Surrogate-model predictions

ML-predicted r²SCAN+rVV10 run on Fm-3m SrCl2(111) on P63/mmc Na3P(0001) finished: work of separation = 0.4 J/m^2